Estimates for ideal, clean interfaces

cubic PbTiO₃(110)/Sb₂Se₃(100) interface by ML-r2SCAN+rVV10 -> work per unit area to separate the interface into two free surfaces 0.5 J/m2
Hf₅Al₃N(101̄0)/cubic La₂O₃(110) interface by ML-r2SCAN+rVV10 (remark: this method failed a lab check: work of separation) -> work per unit area to separate the interface into two free surfaces 1.3 J/m2
Im-3m Cs(110) on P21/m Ir4Si5(001) by ML-r2SCAN+rVV10 -> work per unit area to separate the interface into two free surfaces 1.1 J/m2
P63mc ZnS(0001)B on Fm-3m BaF2(111) by ML-r2SCAN+rVV10 -> work per unit area to separate the interface into two free surfaces 0.4 J/m2
SiO₂(101) [I4̄2d]/InF₃(0001) interface by ML-r2SCAN+rVV10 -> work per unit area to separate the interface into two free surfaces 1.9 J/m2
ScGe₂(010)/YB₁₂(100) interface by ML-r2SCAN+rVV10 -> work per unit area to separate the interface into two free surfaces 3.2 J/m2
ZrGe₂(010)/Ir₃Ge₇(100) interface by ML-r2SCAN+rVV10 -> work per unit area to separate the interface into two free surfaces 2.7 J/m2
β-W(100)/Zr₃Ge(100) interface by ML-r2SCAN+rVV10 -> work per unit area to separate the interface into two free surfaces 4.6 J/m2
FeRh(100)/CaAg(111) interface by ML-r2SCAN+rVV10 -> work per unit area to separate the interface into two free surfaces 2.7 J/m2
I4/m Ti4O5(001) on F-43m InSb(100) by ML-r2SCAN+rVV10 (remark: this method failed a lab check: work of separation) -> work per unit area to separate the interface into two free surfaces 1 J/m2
Cmcm YSi(001) on I4/mmm Bi2O2Se(112) by ML-r2SCAN+rVV10 (remark: this method failed a lab check: work of separation) -> work per unit area to separate the interface into two free surfaces 2 J/m2
R-3m Sr2NBr(10-14) on P-3m1 SrMg2Sb2(0001) by ML-r2SCAN+rVV10 -> work per unit area to separate the interface into two free surfaces 1 J/m2
Sn(100) on top of NiGe(111) (MnP type) by ML-r2SCAN+rVV10 (remark: this method has passed no lab check, and failed one on pairs that react) -> reversible work per unit area to separate the interface into two free surfaces 1.3 J/m2
Ti₂Se(010)/PtSn(101̄1) interface by ML-r2SCAN+rVV10 -> work per unit area to separate the interface into two free surfaces 2.9 J/m2
Cu₂HgSiTe₄(110)/Te(101̄0) interface by ML-r2SCAN+rVV10 -> work per unit area to separate the interface into two free surfaces 0.4 J/m2
AlInAs₂(001) [zincblende (100)]/cubic CdS(100) interface by ML-r2SCAN+rVV10 -> work per unit area to separate the interface into two free surfaces 1.8 J/m2
ZnSe(110)/Bi₂Te₃(0001) interface by ML-r2SCAN+rVV10 -> work per unit area to separate the interface into two free surfaces 0.2 J/m2
Co₂MnGe(110)/NiMnSb(110) interface by ML-r2SCAN+rVV10 -> work per unit area to separate the interface into two free surfaces 3.6 J/m2
P63/mmc PtSn(10-11) on Fm-3m CoSi2(110) by ML-r2SCAN+rVV10 -> work per unit area to separate the interface into two free surfaces 2.8 J/m2
P6222 NbSi2(0001) on I4/mmm Sr4As2O(101) by ML-r2SCAN+rVV10 (remark: this method failed a lab check: work of separation) -> work per unit area to separate the interface into two free surfaces 1.4 J/m2
Pb₂ZrTiO₆(100) [perovskite (110)]/ZnAl₂O₄(110) interface by ML-r2SCAN+rVV10 -> work per unit area to separate the interface into two free surfaces 2.9 J/m2
CoSi₂(111)/ZrS₂(0001) interface by ML-r2SCAN+rVV10 (remark: this method failed a lab check: work of separation) -> work per unit area to separate the interface into two free surfaces 0.6 J/m2
Cu₆Sn₅(100)/Mo₃Te₄(011̄2) interface by ML-r2SCAN+rVV10 -> work per unit area to separate the interface into two free surfaces 0.9 J/m2
Fddd TiSi2(001) on P63/mmc PdTe(0001) by ML-r2SCAN+rVV10 -> work per unit area to separate the interface into two free surfaces 3 J/m2